Machine-learning estimates, not calculations

{"formula": "4H-CSi", "sg": "P63mc", "case": "tungsten–vacancy pair moving on the silicon sublattice, +2 charge state", "xc": "ML-DFT-r2SCAN", "migration barrier [eV]": 5.26}